Estimates, from a fitted model

For each compound: ML-estimated band gap [eV]; ML-estimated enthalpy of formation [eV per atom]; ML-estimated volume per atom [Å³]; ML-estimated bulk modulus B [GPa]
Ce0.06SrLa3.94Ti4O15, 3.83 -3.61 12.42 160
K2Sr0.96Ca0.04Si2O6, 6.36 -3.01 15.37 61
Eu2MnTe2S6O (space group P-421m), 1.19 -1.21 23.5 40
La4AsO3Br3, 2.44 -3.02 23.6 46
Sc3CdAgS6, 2.00 -1.62 21.6 80
NaCe0.8K0.2S3, 2.12 -1.58 24.4 35
CuIn0.62Ga0.38Se2, 1.21 -0.54 23.3 60
Ba2CsCu3S5, 0.85 -1.24 23.9 43
LaCd2.7Sr0.3P3, 0.89 -0.72 23.9 61
Se0.01Te0.99, 0.35 -0.02 34.0 19
BiS2BO (space group R3m), 1.89 -1.02 19.16 38
Bi2Fe3.8In0.2O9, 2.12 -1.55 13.29 90
Nb2Ti6C2S2Cl8O (space group C2/c), 0.58 -1.69 17.91 51
Fe3O6.3Ag0.7Yb2, 1.99 -2.26 12.45 140
Sr2MgCrO6, 1.52 -2.71 11.94 130
CsCuPS3, 2.67 -0.79 25.8 22
Zn0.71Hg0.29Se, 1.38 -0.66 24.1 60
Mg2MoSO7, 4.72 -2.26 13.58 45
CrSI, 1.23 -0.75 25.0 19
Al0.99Mn0.01Sb2O5 (space group Pnma), 3.40 -2.11 14.83 53
K3PS3Se (space group P-421c), 3.22 -1.16 27.9 18
CrAsTeS2, 0.76 -0.44 21.6 38
PbTe0.6Se0.3465Zn0.0035S0.05, 0.30 -0.40 31.2 44
Ba0.05Sr2Ca0.95MoO6, 2.72 -2.91 13.87 120
Rb2ZnGe3O8, 4.95 -2.02 16.22 53
MoSe1.55S0.45, 1.66 -0.83 19.56 49
NdLuAg0.97Na0.03S3, 2.17 -1.83 22.2 67
GaAs0.98Bi0.02, 1.22 -0.39 22.8 73
Re3S4Cl, 1.85 -0.65 21.0 26
Na6Hg3Ge8Se20, 2.22 -0.57 26.8 23
Nd1.92Sm0.08Te3, 0.93 -1.68 31.7 57
Cs2AgBiBr1.1I4.9, 1.99 -1.03 42.0 19